# Neural-network predictions (not simulated directly)

At the ML-r²SCAN + SOC level, RbLiPo (space group P4/nmm, tetragonal) shows a conduction-band spin splitting Δc of 0 meV.
According to ML-r²SCAN + SOC, Mn2ZnCdTe4 (space group P-1, triclinic) has a conduction-band spin splitting Δc of 0 meV.
According to ML-r²SCAN + SOC, SiF4 (space group Ccce, orthorhombic) has a conduction-band spin splitting Δc of 0 meV.
At the ML-r²SCAN + SOC level, C20H26P4O6S2 (space group P1) shows a conduction-band spin splitting Δc of 0 meV.
According to ML-r²SCAN + SOC, Ca2GeAs2 (space group P2_1/c, monoclinic) has a conduction-band spin splitting Δc of 0 meV.
According to ML-r²SCAN + SOC, Cu4Zr7S16 (space group R32) has a conduction-band spin splitting Δc of 0 meV.
At the ML-r²SCAN + SOC level, B18H16Cl2As4Pd (space group Cmmm) shows a conduction-band spin splitting Δc of 0 meV.
At the ML-r²SCAN + SOC level, C9H5Cl2NO (space group P2/c) shows a conduction-band spin splitting Δc of 0 meV.
At the ML-r²SCAN + SOC level, Zn3Cd3Sb2AsP (space group P21/m) shows a conduction-band spin splitting Δc of 0 meV.
At the ML-r²SCAN + SOC level, KInAsH (space group P3m1, trigonal) shows a conduction-band spin splitting Δc of 0 meV.
According to ML-r²SCAN + SOC, BaTeO3 (space group P2_1, monoclinic) has a conduction-band spin splitting Δc of 15 meV.
According to ML-r²SCAN + SOC, LiBaAlAs2 (space group C2/m, monoclinic) has a conduction-band spin splitting Δc of 0 meV.
At the ML-r²SCAN + SOC level, BaGaPaO5 (space group C2/c) shows a conduction-band spin splitting Δc of 0 meV.
According to ML-r²SCAN + SOC, KSc(CO3)2 (space group C2/c, monoclinic) has a conduction-band spin splitting Δc of 0 meV.
According to ML-r²SCAN + SOC, AgSeH (space group Ama2, orthorhombic) has a conduction-band spin splitting Δc of 0 meV.
At the ML-r²SCAN + SOC level, Ca2C (space group Fm-3m, cubic) shows a conduction-band spin splitting Δc of 0 meV.
At the ML-r²SCAN + SOC level, Rb3LuSb2O6 (space group P-3m1) shows a conduction-band spin splitting Δc of 0 meV.
According to ML-r²SCAN + SOC, Rb5Zr2ZnF15 (space group C2/m, monoclinic) has a conduction-band spin splitting Δc of 0 meV.
According to ML-r²SCAN + SOC, BaY2S4 (space group Cmcm, orthorhombic) has a conduction-band spin splitting Δc of 0 meV.
According to ML-r²SCAN + SOC, TlPF6 (space group R-3, rhombohedral) has a conduction-band spin splitting Δc of 0 meV.
According to ML-r²SCAN + SOC, C12H6N4 (space group P-1) has a conduction-band spin splitting Δc of 0 meV.
At the ML-r²SCAN + SOC level, MgBe3Te4 (space group Pmc2_1, orthorhombic) shows a conduction-band spin splitting Δc of 0 meV.
At the ML-r²SCAN + SOC level, La3N2Cl3 (space group Cmcm, orthorhombic) shows a conduction-band spin splitting Δc of 0 meV.
At the ML-r²SCAN + SOC level, Al(SeO4)F (space group C2/c, monoclinic) shows a conduction-band spin splitting Δc of 0 meV.